A fitted model's guesses for known or invented materials (not first-principles results).

Calculations on Ti₃Mn₂V₁₂Cr₂Si₅ (space group C2/m) with ML-r²SCAN yield a compression modulus of 165 GPa.

Calculations on C₁₈H₁₀Br₈AgF₄Ti₂S₂ (space group P1̄) with ML-r²SCAN+rVV10 yield a compression modulus of 13 GPa.